Surrogate-model predictions

a PdCoO2(01-12) [R-3m]/Sr4P2O(110) [I4/mmm] junction was studied in ML-r2SCAN+rVV10 (remark: this method failed a lab check: work of separation), where its work of separation equals 1.1 J/m².
a Hf(10-11) [P6_3/mmc]/BiFeO3(11-20) [R3c] junction was studied in ML-r2SCAN+rVV10 (remark: this method failed a lab check: work of separation), where its work of separation equals 5.1 J/m².
a CdTe(100) [F-43m]/NaCl(100) [Fm-3m] junction was studied in ML-r2SCAN+rVV10, where its work of separation equals 0.2 J/m².
Within ML-r2SCAN+rVV10, an YPt2(110) [Fd-3m]/Ti2AlC(0001) [P6_3/mmc] junction is found to have a work of separation of 4.3 J/m².
Within ML-r2SCAN+rVV10, a MoP2(010) [Cmc2_1]/NbO(100) [Pm-3m] junction is found to have a work of separation of 2.5 J/m².
Within ML-r2SCAN+rVV10, a NiGe(001) [Pnma]/NiMnSb(111) [F-43m] junction is found to have a work of separation of 2.8 J/m².
Within ML-r2SCAN+rVV10, Pnma CaTiO3(001) on P-4m2 InGaSb2(100) [zincblende (110)] is found to have a work of separation of 0.5 J/m².
Fm-3m Au(111) on Pnma GaO2H(100) was studied in ML-r2SCAN+rVV10 (remark: this method failed a lab check: work of separation), where its work of separation equals 0.4 J/m².
Nb(110) on top of VB(101) was studied in ML-r2SCAN+rVV10 (remark: this method has passed no lab check, and failed one on pairs that react), where its work of separation equals 4.7 J/m².
Within ML-r2SCAN+rVV10, a SrS2(001) [I4/mcm]/YCuO2(11-22) [P6_3/mmc] junction is found to have a work of separation of 1.2 J/m².
a CrB4(001) [Pnnm]/Pt2Si(101) [I4/mmm] junction was studied in ML-r2SCAN+rVV10, where its work of separation equals 3.2 J/m².
an AlInAs2(001) [P-4m2] [zincblende (100)]/ZrO2(001) [P4_2/nmc] junction was studied in ML-r2SCAN+rVV10, where its work of separation equals 0.5 J/m².
a Ru(0001) [P6_3/mmc]/Ta5N6(0001) [P6_3/mcm] junction was studied in ML-r2SCAN+rVV10, where its work of separation equals 3.1 J/m².
Pnma CoB(210) on Pnma Ru2Si(001) was studied in ML-r2SCAN+rVV10, where its work of separation equals 3.9 J/m².
Sb(0001) on top of VC(110) was studied in ML-r2SCAN+rVV10 (remark: this method has passed no lab check, and failed one on pairs that react), where its work of separation equals 1.5 J/m².
Within ML-r2SCAN+rVV10, P63/mmc Pm(0001) on P-3m1 PtTe2(0001) is found to have a work of separation of 2 J/m².